Values estimated by a neural network for known or invented materials (not first-principles results)

As3 Ti5 (space group I4/mcm); ML-r²SCAN; αV/3 at 300 K 10.4 ppm/K
PdAs (space group P63/mmc); ML-r2SCAN, quasi-harmonic to first order; r2SCAN-calculated average linear thermal expansivity at T = 300 K 13.5 ppm/K
AlCo3 (space group P-4m2); ML-r²SCAN; αV/3 at 300 K 10.9 ppm/K
Ag1 B1 Ni1 Zr1 (space group Fmmm); ML-r2SCAN, quasi-harmonic to first order; r2SCAN-calculated average linear thermal expansivity at T = 300 K 10.7 ppm/K